Rough figures, taken from calculations and perturbed at random

| Formula | Case | Method | Remark | Result |
|---|---|---|---|---|
| zinc blende InP | selenium–phosphorus complex (SeP–PIn) | approximate HSE06 | - | binding energy (positive if they attract) (Fermi level at mid-gap) 0.16 eV |
| zinc blende AlAs | vacancy–vacancy complex (VAs–VAl) | approximate HSE06 | v_Al can rearrange into a lower defect | binding energy (positive if they attract) (v_Al(0) + v_As(+1) → v_Al–v_As(+1)) 2.03 eV |